According to ML-r²SCAN, triclinic BBi3Ge5O18Th (P1) (at T = 300 K) has a k_L (no isotope scattering) of 1.39 W/(m K).